Neural-network predictions for real and hypothetical materials (not calculations)

Calculations on tetragonal Mg₂Ni₃Ge₂ [I4₁/acd, #142] with ML-r2SCAN yield a lead of parallel spins over the best other order of 0 meV per magnetic atom.
Calculations on a MgAg(110) (Pm3̄m) contact to AlSb(111)B (F4̄3m), coincidence cell 3 with ML-r2SCAN+rVV10 with HSE06 band edges (remark: this method failed a lab check) yield a hole barrier of 0.53 eV.
With ML-r2SCAN, we obtain for Ba2Pd3O8 [R-3m] a distance to the next conduction band of 0.19 eV.
With ML-r2SCAN, we obtain for orthorhombic CaLaPd₂Au₄ [Amm2, #38] a permittivity at 633 nm (ε2) of 13.5.
With ML-r2SCAN with HSE06's shift, we obtain for non-crystalline Al-Zr-Ta-O (cation ratio Al:Zr:Ta = 84:9:7) (remark: a learned potential made the glass; this method failed a lab check) a refractive index at 633 nm of 1.778.
Calculations on tetragonal LiAg₂PS₄ [I4̄, #82] with ML-r2SCAN yield a hole mass (in the ab plane) of 1.40 m_e.
With ML-HSE06, we obtain for La5Ni2O12 [C2/m] a refractive index of 2.40.
With ML-r2SCAN, we obtain for BaLaPGe [Amm2] an interband ε2 (0.75 eV) of 9.7.
With ML-r2SCAN+rVV10, we obtain for NiAl(110) on LiCl(001) (rock salt structure) (remark: this method failed a lab check) a work of adhesion (at most twice the metal's surface energy) of 0.263 J/m².
With ML-r2SCAN, we obtain for Ca4CuPt [C2/c] a reflectance (550 nm) of 66.2 %.
With ML-r2SCAN, we obtain for monoclinic Y₈ThScN₅ [P2/m, #10] a bulk over shear modulus of 1.71.
Calculations on tetragonal Sr₂Zn₂CoO₂Ta₂ [I4/mmm, #139] with ML-r2SCAN yield a Young's modulus of 126 GPa.
Calculations on rhombohedral Nb₃C₂ [R3̄c, #167] with ML-r2SCAN yield an elastic constant (C11) of 443 GPa.
With ML-r2SCAN+rVV10, we obtain for C12H8HgN2O4S [P-1] a volume of 10.8 Å³ per atom.
Calculations on KEr2Ag3Te5 [Cmcm] with ML-r2SCAN shifted to the HSE06 gap yield a refractive index at 589 nm of 3.59.
With ML-r2SCAN, we obtain for orthorhombic Al₂InGaAu₃ [Fmm2, #42] a hydrostatic bulk modulus of 95 GPa.